Output of a DFT surrogate for possibly hypothetical materials

Ge₀.₄₅Si₀.₁₂Sb₀.₁₂Se₀.₃₁ glass
functional: ML-r2SCAN+D3
remark: a learned potential made the glass
energy of formation per atom: 0.0 eV/atom

Mn2 O3 Te2 Y2 in I4/mmm, No. 139
functional: ML-r2SCAN and PBEsol+U
electronic contribution to the dielectric constant: 8

Sn(100)–VC(110) interface
functional: ML-r2SCAN+rVV10
remark: this method failed a lab check
reversible work per unit area to separate the interface into two free surfaces: 2.4 J m-2

Rb3BO3 in Cmcm, (010) surface
functional: ML-r²SCAN
VBM depth below vacuum: 2.3 eV

Co3 Fe1 O8 in Cc, No. 9
functional: ML-r2SCAN+U and HSE06
static εr: 15

Si₀.₃₈S₀.₆₂ glass
functional: ML-r2SCAN+D3
remark: a learned potential made the glass
energy of formation per atom: -0.6 eV/atom

Pn-3m SiC2N4(111) on P63/mmc Na3P(10-10)
functional: ML-r2SCAN+rVV10 with HSE06 band edges
valence band offset of SiC₂N₄ with respect to Na₃P: -2.7 eV

SrZr0.75Sn0.25O3/BaTiO3 on SrZr0.75Sn0.25O3(001)
functional: an ML model of a dielectric-dependent hybrid + SOC
remark: this method failed a lab check
valence band offset of SrZr₀.₇₅Sn₀.₂₅O₃ with respect to BaTiO₃: -1.0 eV

CsInSb4 in C2/c
functional: ML-HSE
predicted bandgap: 1.0 eV

Ca1 Cd12 H8 N2 O6 in P2₁/c, No. 14
functional: ML-r2SCAN+rVV10
average electron effective mass: 0.22 m_e

Ba8Ti2MnPtO16 in R3m, (10-17) surface
functional: ML-r2SCAN+U
surface energy: 0.9 J m-2

hexagonal HfB₂(112̄0)/spinel ZnCr₂O₄(100) Schottky contact
functional: ML-r2SCAN+rVV10 with HSE06 band edges
remark: this method failed a lab check
ΦBn: 2.0 eV